Pd(111) on Sc2O3(110) (bixbyite structure)
functional: ML-r2SCAN+rVV10
remark: this method failed a lab check
work of separation: 1.4 J/m²

Sn(100)/Al-terminated V₂AlC(0001) (211 MAX structure)
functional: ML-r2SCAN+rVV10
remark: this method failed a lab check
work of separation: 1.6 J/m²

CuAu(101)/KCl(110) (rock salt structure)
functional: ML-r2SCAN+rVV10
remark: this method failed a lab check
work of separation: 0.5 J/m²

RuAl(110)/LaScO₃(010) (orthorhombic perovskite structure)
functional: ML-r2SCAN+rVV10
remark: this method failed a lab check
work of separation: 1.5 J/m²

Pt(111)/LiTaO₃(112̄0) (lithium niobate structure)
functional: ML-r2SCAN+rVV10
remark: this method failed a lab check
work of separation: 1.3 J/m²

Bi(0001) on Ta-ended Ta2B(001) (CuAl2 structure)
functional: ML-r2SCAN+rVV10
remark: this method failed a lab check
work of separation: 2.0 J/m²

RuAl(110) on ZnF2(110) (rutile structure)
functional: ML-r2SCAN+rVV10
remark: this method failed a lab check
work of separation: 0.8 J/m²

Rh(111) on LaAlO3(10−14) (rhombohedral perovskite structure)
functional: ML-r2SCAN+rVV10
remark: this method failed a lab check
work of separation: 1.5 J/m²

Cu₃Au(111)/LaAlO₃(101̄4) (rhombohedral perovskite structure)
functional: ML-r2SCAN+rVV10
remark: this method failed a lab check
work of separation: 1.0 J/m²

Mg(0001)/Pt₂Si(101) (ThH2 structure)
functional: ML-r2SCAN+rVV10
remark: this method failed a lab check
work of separation: 2.5 J/m²

Tl(0001)/V-terminated SrVO₃(001) (cubic perovskite structure)
functional: ML-r2SCAN+rVV10
remark: this method failed a lab check
work of separation: 0.7 J/m²

Cu(111)/NaF(110) (rock salt structure)
functional: ML-r2SCAN+rVV10
remark: this method failed a lab check
work of separation: 0.5 J/m²

K(110)/BaF₂(111) (fluorite structure)
functional: ML-r2SCAN+rVV10
remark: this method failed a lab check
work of separation: 0.2 J/m²

Hf(0001)/Pd₂Si(101̄1) (Fe2P structure)
functional: ML-r2SCAN+rVV10
remark: this method failed a lab check
work of separation: 3.8 J/m²

AgMg(110) on Ti-ended Ti5Si3(0001) (Mn5Si3 structure)
functional: ML-r2SCAN+rVV10
remark: this method failed a lab check
work of separation: 2.2 J/m²

Bi(0001)/Na₂O(110) (antifluorite structure)
functional: ML-r2SCAN+rVV10
remark: this method failed a lab check
work of separation: 0.6 J/m²